We used a machine-learned model to estimate what the named method would give for every value below; these are not calculations or measurements. Some random noise has been added.

Turning to TiN(001) deposited over N impurities at 5.0e14 cm⁻² on OsO₂(110) (rutile type) (remark: this method has passed no lab check, and failed one on pairs that react), the estimated r²SCAN+rVV10 relaxed separation work amounts to about 2.92 J/m².
Modelling the Pt(111)/InTaO₄(1̄11) (wolframite type) interface after the addition of Cl at an areal density of 3.5 nm^-2 (remark: not checked against measurements) with estimated r²SCAN, one finds that the relaxed work of separation (impurity left on the energetically preferred surface) is 0.0 J/m².
For the relaxed separation energy per unit area for CoAl(110)/TiSi₂(001) (C54 structure) with 0.21 ML of H between film and substrate (remark: this method has passed no lab check, and failed one on pairs that react), the estimated r²SCAN+rVV10 value is 3.1 J/m².
Evaluating the relaxed work of separation (cost per unit area of detaching the film, with the impurity on the more favourable face) for an interface holding F at a dose of 1.3e15 cm^-2 between Zn(0001) and HfSi(111) (FeB type) (remark: not checked against measurements) with estimated r²SCAN gives 0.20 J/m².
This section concerns CdF₂(111) (fluorite type) covered first with Cl at an areal density of 8.8 nm^-2 and then with Pd(001) (remark: this method failed a lab check: a work of adhesion's change between two substrates), whose relaxed separation work (lower of the values for leaving the impurity on the film or on the substrate) in estimated r²SCAN+rVV10 is 0.42 J/m².
The value we adopt for the estimated r²SCAN interfacial work of separation of a layer of Au(111) on a substrate of Nb-ended NbB₂(0001) (aluminium diboride type) with a sheet density of 8.0e14 Ti atoms per cm² sandwiched between them (remark: not checked against measurements) is about 3.7 J/m².
The relaxed work of adhesion that estimated r²SCAN assigns to the Mg(0001)/LaB₆(111) (calcium hexaboride type) boundary decorated with B at 1/3 monolayer coverage (remark: not checked against measurements) is about 1.4 J/m².
The film-substrate work of separation (including relaxation, with the impurity remaining on the surface where it is more stable) that estimated r²SCAN assigns to the Mg(0001)/LaB₆(111) (calcium hexaboride type) junction incorporating 2.5 F atoms per square nanometre (remark: not checked against measurements) is about 1.1 J/m².
The estimated r²SCAN+rVV10 prediction for the relaxed work of separation (impurity left on the energetically preferred surface) of the Bi(0001)-on-NiSi(210) (MnP type) interface carrying N at an areal density of 7.9 nm^-2 (remark: this method has passed no lab check, and failed one on pairs that react) is 1.0 J/m².
Question: For the Pt(001)/Si₂N₂O(110) (sinoite type) junction incorporating a sheet density of 1.2e15 S atoms per cm² (remark: this method failed its lab check), what is the relaxed separation energy per unit area in estimated r²SCAN+rVV10? Answer: 1.06 J/m².
Going by estimated r²SCAN, the work of separation (relaxed, with the impurity staying on whichever surface gives the lower energy) for the La(111)-on-TaB(111) (CrB type) interface carrying Mg impurities at 5.9e14 cm⁻² (remark: not checked against measurements) should be 1.9 J/m².
The entry for the Al(111)/Hf-ended HfB₂(0001) (aluminium diboride type) junction incorporating 3.4 atoms of F per square nanometre (remark: this method has passed no lab check, and failed one on pairs that react) records the estimated r²SCAN+rVV10 relaxed work of separation (cost per unit area of detaching the film, with the impurity on the more favourable face) as 2.1 J/m².
The estimated r²SCAN result for the relaxed film-substrate work of separation of Al₃Sc(111) deposited over 0.62 ML of Cl on Ti-ended TiB₂(0001) (aluminium diboride type) (remark: not checked against measurements) is 0.2 J/m².
For reference, the estimated r²SCAN work of separation (relaxed separated slabs minus the joined interface, per unit area, with the impurity on its preferred side) for HfN(110) (rock salt type) coated with Au(111), with an amount of O equivalent to 1/4 ML at the boundary (remark: not checked against measurements) is 0.90 J/m².
According to estimated r²SCAN, the interfacial work of separation for the Nb(110)/MgO(001) (rock salt type) interface with a sheet density of 1.3e15 B atoms per cm² (remark: not checked against measurements) equals 0.29 J/m².
